SrPt2SbP in P4/nmm, #129 | ML-HSE06 | estimated bandgap: 0.00 eV
ZrNi in Pnma, Ni and Zr on each other's sites, charge: 0 | ML-r²SCAN | energy cost of swapping two nearby atoms: 3.58 eV
LiSnSe6 in I-42m | ML-rev-vdW-DF2 | enthalpy of formation: -0.27 eV atom⁻¹
amorphous Hf68Si26Li6 oxide | ML-r²SCAN (remark: a learned potential made the glass) | static dielectric constant: 13.5
Ca2PdO4 in Pbam, #55, Nd-on-Ca substitution (Nd_Ca) | ML-HSE06 (remark: further charges may be stable; 4f levels left out) | (+1/0) level relative to the valence band maximum: 1.68 eV
MgFePt6 in P4/mmm, (113) surface | ML-r²SCAN | workfunction: 4.90 eV
BaPuO4 in C2/m | ML-HSE06 | high-frequency dielectric constant: 5.04
SrRuO5 in P6_422, #181, (0001) slab | ML-r2SCAN+U | IP: 6.65 eV
Zn2S3 in Pna2_1, #33 | ML-r2SCAN+rVV10 | electron effective mass: 0.68 m0
Cu3Au (111)/HfO2 (100) (polar orthorhombic hafnia type) interface | ML-r2SCAN+rVV10 with HSE06 band edges | Schottky barrier to the conduction band: 1.94 eV
cotunnite-type EuCl2 | ML-HSE06 | estimated bandgap: 3.60 eV
C13H14BrHfO4 in P-1 | ML-r2SCAN+rVV10 | m_h: 9.4 m0
Ag3Sn on InGaP2(001) | ML-r²SCAN | interfacial energy σ: 0.60 J m⁻²
AuGaCr4S8 in F-43m, at 300 K | ML-r²SCAN | lattice thermal conductivity κ_pure of isotopically pure material: 4.1 W/(m·K)
β-Ga0.75Al1.25O3/β-Ga0.5Al1.5O3 heterostructure on a (−201) β-Al0.5Ga1.5O3 substrate | an ML model of a dielectric-dependent hybrid + spin-orbit coupling (remark: this method failed a lab check) | E_v(β-Al1.25Ga0.75O3) - E_v(β-Al1.5Ga0.5O3): 0.10 eV
AgZnPS4 in I-4, neutral S vacancy, S-rich | ML-HSE06+D3 | formation energy: 1.84 eV